Estimated by a model fitted to DFT

According to ML-estimated r2SCAN+rVV10, MgB4(101) [Pnma] on top of Na2Te(111) [Fm-3m] has an ideal work of separation of 0.7 J/m2.
According to ML-estimated r2SCAN+rVV10, Pm-3m PaIr3(111) on Fm-3m BaF2(111) (remark: this method failed a lab check: work of separation) has an ideal work of separation of 0.9 J/m2.
At the ML-estimated r2SCAN+rVV10 level, Pm-3m YbIn(110) on Fd-3m ZrMo2(111) shows an ideal work of separation of 3.2 J/m2.
At the ML-estimated r2SCAN+rVV10 level, P6422 TaSi2(10-10) on Fm-3m TaC(100) shows an ideal work of separation of 2.6 J/m2.
At the ML-estimated r2SCAN+rVV10 level, Pnma Ni2Si(101) on P63/mmc Co(0001) shows an ideal work of separation of 4.3 J/m2.
At the ML-estimated r2SCAN+rVV10 level, Zr2Si(001) [I4/mcm] on top of Ca3AsN(100) [Pnma] (remark: this method failed a lab check: work of separation) shows an ideal work of separation of 1.3 J/m2.
At the ML-estimated r2SCAN+rVV10 level, HoTe(100) [Fm-3m] on top of MnTiO3(0001) [R-3] (remark: this method failed a lab check: work of separation) shows an ideal work of separation of 1.4 J/m2.
At the ML-estimated r2SCAN+rVV10 level, Li(110) on a calcite-structured CaCO3(10−14) substrate (remark: this method failed a lab check: a work of adhesion's change between two substrates) shows an ideal work of separation of 0.7 J/m2.
According to ML-estimated r2SCAN+rVV10, LaRh(111) [Cmcm] on top of Ag(110) [Fm-3m] has an ideal work of separation of 1.9 J/m2.
According to ML-estimated r2SCAN+rVV10, Ni(111) [Fm-3m] on top of PbTiO3(210) [P4mm] (remark: this method failed a lab check: work of separation) has an ideal work of separation of 1.6 J/m2.
At the ML-estimated r2SCAN+rVV10 level, NbB(111) [Cmcm] on top of RbH(110) [Fm-3m] (remark: this method failed a lab check: work of separation) shows an ideal work of separation of 1.1 J/m2.
According to ML-estimated r2SCAN+rVV10, Cmcm FeAl6(111) on C2/m MgV2O6(001) (remark: this method failed a lab check: work of separation) has an ideal work of separation of 1.6 J/m2.